All results below come from a machine-learned surrogate that estimates what the named method would give; none is a calculation or measurement. Some random noise has been added.

For an interstitial Ta atom with the H interstitial as its nearest neighbour in rutile SnO2 (remark: all defects neutral), the defect-pair binding energy at the ML-estimated HSE06 level of theory is about 0.3 eV.
This section concerns the Fe_i defect at the Al (fcc)/Ge(001) interface (remark: an idealized interface), whose segregation energy per dopant atom in ML-estimated r2SCAN is -4.08 eV.
Note on the defect in Si (Fd-3m) made by adding interstitial N to the dopant-decorated vacancy GaV: interstitial detachment energy (cost of moving the added interstitial far from the cluster, all species neutral) with ML-estimated HSE06 is 4.6 eV.
Within the ML-estimated HSE06 approximation, the neutral-state binding energy for an extra Al atom between lattice sites and substitutional Mn on neighbouring sites in Si (Fd-3m) takes the value 2.54 eV.
The ML-estimated r2SCAN number for the film-substrate work of separation (including relaxation, with the impurity remaining on the surface where it is more stable) of Cr(110) in contact with B-ended ScB2(11-21) (aluminium diboride structure) across an interface containing 7.2 atoms of N per square nanometre (remark: not checked against measurements) is 4.15 J/m².
Within ML-estimated r2SCAN, the segregation energy per atom (most stable interface position minus a position inside the semiconductor) for a substitutional Bi atom at the Si(001) face beneath a layer of Gd (remark: an idealized interface) comes to -2.44 eV.
The pairwise binding energy that ML-estimated HSE06 assigns to N substituting for S and an interstitial Hf atom in adjacent positions in the MoS2 (P63/mmc) lattice (remark: all defects neutral) is about 2.9 eV.
The value we adopt for the ML-estimated r2SCAN+rVV10 relaxed separation work (lower of the values for leaving the impurity on the film or on the substrate) of the Ni(001)/LiF(110) (rock salt structure) stack with F at a coverage of 1/2 ML between the layers (remark: this method failed a lab check: a work of adhesion's change between two substrates) is 0.55 J/m².
If ML-estimated HSE06 is used for Bi substituting for Si in the first coordination shell of Sc at a site normally held by Si in zircon, ZrSiO4, the resulting pair stabilization energy (energy saved by combining two neutral defects into a neutral complex) is 5.1 eV.
We consider an interface holding H at a dose of 6.3e14 cm^-2 between W(110) and Ti-ended Ti5Si3(0001) (Mn5Si3 structure) (remark: not checked against measurements), for which the ML-estimated r2SCAN interfacial work of separation (both surfaces relaxed, impurity retained by the one that binds it more strongly) is about 2.92 J/m².
At the ML-estimated r2SCAN level, the relaxed separation work for an interface holding 3.7e14 atoms/cm² of Zr between Cd(0001) and FeSi-type CoSi(110) (remark: not checked against measurements) is 1.7 J/m2.
We report the ML-estimated HSE06 pair binding energy for Au on the Ge sublattice and one Cr atom in an interstitial position side by side in SiGe (remark: all defects neutral) as 1.9 eV.
As for a complex of N at an interstitial site and interstitial Au at nearest-neighbour separation in monoclinic HfO2, the binding energy (energy released when two neutral defects form a neutral pair) with ML-estimated HSE06 comes out at about 1.6 eV.
If you need the work of adhesion (energy per area to part the interface into relaxed surfaces, leaving the impurity where the energy is lower) for the Rh(111)/Li3PO4(110) (lithiophosphate structure) interface after the addition of an amount of H equivalent to 0.17 ML (remark: this method failed a lab check: a work of adhesion's change between two substrates), ML-estimated r2SCAN+rVV10 gives 0.67 J/m².
If you need the best-site segregation energy (interface minus semiconductor interior) for a single P atom replacing Si located at the Si(001)/Pd5B2 (relaxed from COD 1525620) boundary (remark: an idealized interface), ML-estimated r2SCAN gives -0.8 eV.
Density functional theory with ML-estimated r2SCAN puts the relaxed separation energy per unit area for the Nb(110)/TiO2-ended cubic perovskite-type BaTiO3(001) interface with 1.3e15 N atoms per square centimetre (remark: not checked against measurements) at 0.7 J/m².
Using ML-estimated r2SCAN, we find that the film-substrate work of separation (including relaxation, with the impurity remaining on the surface where it is more stable) for TiN(001) bonded to Ta2C(01-12) (anti-CdI2 structure) with 4.4e14 Cl atoms per square centimetre in between (remark: not checked against measurements) is 0.18 J/m2.
